Task: estimate the ML-DFT (r2SCAN) result for Ga3O6Sc (space group Pca2_1).
Answer: hole effective mass 6 m_e

Q: What does ML-r2SCAN+U give for Co2O6SbTa (space group P2_1)?
A: The hole effective mass is 7 m_e.